Neural-network predictions for possibly hypothetical materials (not calculations)

an ML model of a learned potential run on Se-Ge-As glass (40 at.% Ge and 13 at.% As, balance Se) finished: volumetric mass density = 4.56 g/cm^3
an ML model of a learned potential run on aluminum scandium silicon strontium oxide glass (Sc/(Al+Sc+Si+Sr) = 0.19, Si/(Al+Sc+Si+Sr) = 0.17, Sr/(Al+Sc+Si+Sr) = 0.05) finished: volumetric mass density = 3.05 g/cm^3
an ML model of a learned potential run on amorphous Sn56Sr23Mg13Sc8 oxide finished: volumetric mass density = 4.44 g/cm^3
an ML model of a learned potential run on SiTaAlON glass (22 at.% Si, 11.9 at.% Ta, 1 at.% Al, 44.9 at.% O and 20.2 at.% N) finished: volumetric mass density = 4.44 g/cm^3
an ML model of a learned potential run on amorphous Sb5Ge4Se58S33 finished: volumetric mass density = 3.54 g/cm^3
an ML model of a learned potential run on As-Te-Ge glass (35 at.% Te and 16 at.% Ge, balance As) finished: volumetric mass density = 5.05 g/cm^3
an ML model of a learned potential run on SiAlYON glass (26.2 at.% Si, 10.1 at.% Al, 1.1 at.% Y, 48.7 at.% O and 13.7 at.% N) finished: volumetric mass density = 2.66 g/cm^3
an ML model of a learned potential run on silicon lanthanum oxide glass (Si0.85La0.15O1.925) finished: volumetric mass density = 2.80 g/cm^3
an ML model of a learned potential run on amorphous Sr53Sc40Si7 oxide finished: volumetric mass density = 4.04 g/cm^3
an ML model of a learned potential run on As-S-Ge-Se glass (37 at.% S, 16 at.% Ge and 4 at.% Se, balance As) finished: volumetric mass density = 3.54 g/cm^3
an ML model of a learned potential run on amorphous S83Y11Mg4Ti2 oxide finished: volumetric mass density = 3.04 g/cm^3
an ML model of a learned potential run on silicon aluminum titanium oxide glass (Al/(Si+Al+Ti) = 0.26, Ti/(Si+Al+Ti) = 0.07) finished: volumetric mass density = 2.32 g/cm^3
an ML model of a learned potential run on amorphous Al12Sb7S73Te8 finished: volumetric mass density = 2.86 g/cm^3
an ML model of a learned potential run on amorphous Bi11Si12S77 finished: volumetric mass density = 2.52 g/cm^3
an ML model of a learned potential run on amorphous Ge35Ga11Se42Te12 finished: volumetric mass density = 4.82 g/cm^3
an ML model of a learned potential run on Te-As-Ge glass (26 at.% As and 22 at.% Ge, balance Te) finished: volumetric mass density = 5.17 g/cm^3